Estimated by a model fitted to DFT

| Compound | Method | Remark | Interfacial work of separation [J/m2] |
|---|---|---|---|
| cubic LaPb₃(110)/hexagonal Co(101̄0) | estimated r2SCAN+rVV10 | - | 2.35 |
| hexagonal NbN(101̄0)/rhombohedral La₄Ti₃O₁₂(0001) | estimated r2SCAN+rVV10 | this method failed a lab check: work of separation | 0.77 |
| cubic LaMg₂(111)/rhombohedral HgIn(101̄4) | estimated r2SCAN+rVV10 | - | 2.24 |
| P63mc InN(11-20) on P-4m2 Ga2AsP(100) [zincblende (110)] | estimated r2SCAN+rVV10 | - | 1.4 |
| rhombohedral BaGeF₆(011̄2)/cubic Rb₂SnCl₆(110) | estimated r2SCAN+rVV10 | - | 0.31 |
| cubic LaRh₂(100)/hexagonal Ru(101̄0) | estimated r2SCAN+rVV10 | - | 3.97 |
| hexagonal Zn(0001)/orthorhombic Ag₂BaSnS₄(010) | estimated r2SCAN+rVV10 | this method failed a lab check: work of separation | 0.38 |
| cubic TmAu(111)/cubic GeTe(100) | estimated r2SCAN+rVV10 | this method failed a lab check: work of separation | 2.02 |
| cubic ZrMo₂(100)/orthorhombic K₂Se₃(010) | estimated r2SCAN+rVV10 | this method failed a lab check: work of separation | 3.21 |
| rhombohedral Ni₃C(011̄2)/hexagonal TaSi₂(101̄1) | estimated r2SCAN+rVV10 | - | 4.39 |
| P-6m2 NbN(10-10) on Cmcm FeAl6(111) | estimated r2SCAN+rVV10 | - | 2.1 |
| cubic PdCu₃(100)/hexagonal MoTe₂(0001) | estimated r2SCAN+rVV10 | this method failed a lab check: work of separation | 1.23 |
| monoclinic Pt₃Si(111̄)/tetragonal Ti₂N(110) | estimated r2SCAN+rVV10 | - | 5.44 |
| cubic Cu₃TaSe₄(110)/cubic CoAl₂O₄(110) | estimated r2SCAN+rVV10 | - | 1.21 |
| hexagonal CaIn₂P₂(0001)/cubic RbAu(110) | estimated r2SCAN+rVV10 | - | 1.2 |
| rhombohedral NaNO₃(0001)/trigonal Pr₂O₃(0001) | estimated r2SCAN+rVV10 | - | 0.9 |
| monoclinic ScTaO₄(010)/hexagonal BeO(101̄0) | estimated r2SCAN+rVV10 | - | 0.98 |
| tetragonal SnF₄(001)/chalcopyrite MgGeAs₂(100) | estimated r2SCAN+rVV10 | - | 0.73 |
| rhombohedral Cs₂O(0001)/cubic InAs(111)A | estimated r2SCAN+rVV10 | - | 0.38 |
| fcc Au(100)/tetragonal Cs₂HgO₂(001) | estimated r2SCAN+rVV10 | this method failed a lab check: work of separation | 0.43 |
| tetragonal Cu₂CdSnS₄(001)/monoclinic InGa₃N₄(010) [wurtzite (11-20)] | estimated r2SCAN+rVV10 | - | 1.13 |
| rock-salt KI(110)/sillenite Bi₁₂SiO₂₀(110) | estimated r2SCAN+rVV10 | - | 0.6 |
| Pb(111)/TaN-terminated ε-Fe2N-type Ta₂N(101̄1) interface | estimated r2SCAN+rVV10 | this method has passed no lab check, and failed one on pairs that react | 1.55 |
| hexagonal TaB₂(0001)/orthorhombic GdAlO₃(110) | estimated r2SCAN+rVV10 | this method failed a lab check: work of separation | 1.94 |
| bcc Mo(111)/cubic TaC(100) | estimated r2SCAN+rVV10 | - | 3.1 |
| hexagonal Ru(0001)/hexagonal CdS(0001)B | estimated r2SCAN+rVV10 | this method failed a lab check: work of separation | 2.7 |
| Fd-3m CoCr2O4(110) on Fddd SrN6(011) | estimated r2SCAN+rVV10 | - | 1.19 |
| Ca(001)/niobium monoxide-type NbO(110) interface | estimated r2SCAN+rVV10 | this method has passed no lab check, and failed one on pairs that react | 2.02 |
| orthorhombic ScGe₂(010)/cubic TmAu(110) | estimated r2SCAN+rVV10 | - | 2.45 |
| trigonal CaI₂(0001)/cubic GaP(110) | estimated r2SCAN+rVV10 | - | 0.19 |
| cubic RhSi(111)/monoclinic Pd₅B₂(100) | estimated r2SCAN+rVV10 | - | 3.3 |
| K(110)/Sn-terminated orthorhombic perovskite-type SrSnO₃(010) interface | estimated r2SCAN+rVV10 | this method failed a lab check: a work of adhesion's change between two substrates | 1.56 |